These calculated values have been blurred a little, so none is exact.

In approximate r2SCAN, the vacancy formation energy associated with Ta-vacancy-assisted migration of Ta-site Zn in Ta (Im-3m, bcc) is about 3.1 eV.
Going by approximate HSE06, the metastable (3+/4+) CTL below the CBM for the N–Sr complex (NO–SrLa) in rhombohedral LaAlO$_{3}$ (R-3c) should be 4.94 eV.
When the Li–Sn complex (LiGa–SnGa) in monoclinic Ga$_{2}$O$_{3}$ is treated with approximate PBE0, the pair binding energy ((Li$_\text{Ga}$–Sn$_\text{Ga}$)$^{+}$ from Li$_\text{Ga}^{0}$ + Sn$_\text{Ga}^{+}$, positive means attraction) is about 0.4 eV.
[approximate r2SCAN] The upper bound to the energy barrier for migration in three dimensions for As-vacancy-assisted migration of As-site Te in ordered In$_{0.5}$Ga$_{0.5}$As (P-4m2, ordered zinc-blende, q = +2) (remark: The guest and the vacancy have formal charges of one sign, so they may repel, and be kept together only by the definition; In r2SCAN, at the highest saddle, a mostly filled level lies 0.22 eV above the host's conduction edge, so with that method's gap the defect may not hold this charge there) is about 2.76 eV.
The E$_{mig}$ for 3D diffusion obtained with approximate r2SCAN for N migration by the interstitial mechanism in Nb (Im-3m, bcc) is about 1.47 eV.
[approximate HSE06] The partition energy in AlAs relative to GaAs for Cu as an interstitial at the interface of AlAs on GaAs(001) (1.56×10¹⁴ per cm²) is about -0.19 eV.
Note on the Sr–Y complex (SrZr–YZr) in monoclinic ZrO$_{2}$ (P2$_{1}$/c) (remark: the host may rearrange around Sr_Zr–Y_Zr(0); the host may rearrange around Sr_Zr–Y_Zr(-1)): (−/0) CTL above the VBM with approximate r2SCAN is 0.1 eV.
When Fe in place of Al or Ga at the interface of Al0.25Ga0.75As on GaAs(001) (1.56×10¹⁴ per cm²) is treated with approximate r2SCAN, the bulk-to-interface segregation energy ΔE$_{seg}$ (GaAs bulk reference) is about 0.0 eV.
The approximate r2SCAN functional places the bulk-to-interface segregation energy ΔE$_{seg}$ (Si$_{0.75}$Ge$_{0.25}$ bulk reference) for O as an interstitial at the interface of Si0.75Ge0.25 on Si(110) (0.6×10¹⁴ per cm²) (remark: the alloy is an ordered stand-in) at 0.01 eV.
Approximate r2SCAN puts the bulk-to-interface segregation energy ΔE$_{seg}$ (GaAs bulk reference) for the In$_{0.25}$Ga$_{0.75}$As/GaAs(001) heterostructure with an interfacial As atom replaced by C (1.56×10¹⁴ cm⁻²) at -0.1 eV.
We consider the Si–Zn complex (SiIn–ZnIn) in bixbyite In$_{2}$O$_{3}$ (Ia-3), for which the approximate HSE06 pair binding energy (neutral defects, positive means attraction) is about 2.4 eV.
Estimated dopant segregation energy (interface minus Ge bulk) for Cl in an interfacial interstitial site of the Ge-on-Si$_{0.25}$Ge$_{0.75}$(001) heterostructure (1.59×10¹⁴ cm⁻²) (remark: another sort of site lies lower; the alloy is an ordered stand-in) (approximate HSE06): about -0.21 eV.
Entry for the hexagonal BeO(10-10)/tetragonal SnO(001) heterointerface: approximate r2SCAN+rVV10 with HSE06 band edges conduction band offset ΔE$_{c}$ (positive if lower in SnO) = about 5.5 eV.
Note that the approximate HSE06 (−/+) CTL below the CBM for the Al–F complex (Al$_\text{Ga}$–F$_\text{i}$) in GaN (remark: Al_Ga–F_i can rearrange into a lower defect) is 2.6 eV.
For migration of the Fe interstitial in La$_{2}$O$_{3}$ (P-3m1, hexagonal, q = +3, unpaired electrons: 5) (remark: The lowest form's or the saddle's largest moves, in the smaller cell and then in HSE06, add up to over 0.8 Å, so HSE06's value is less sure), we find the approximate r2SCAN barrier to migration along the (0 0 1) plane to be 0.50 eV.
